Properties predicted by machine learning for materials that may not exist (not simulated directly).

We ran ML-r2SCAN meta-GGA on monoclinic Ca3Au2Si2 (space group C2/m) and found that its rms Fermi velocity is 4.97 ×10⁵ m/s.

We ran ML-r2SCAN meta-GGA on tetragonal MnIrAl2 (space group I4/mmm) and found that its states at Fermi level is 0.340 per eV per atom.

We ran ML-r2SCAN meta-GGA on monoclinic Ca2Co12Sb7 (space group Pm) and found that its magnetisation is 0.293 T.

We ran ML-r2SCAN meta-GGA on monoclinic Cd2TeS (space group Cm) and found that its largest longitudinal d is 4.9 pC/N.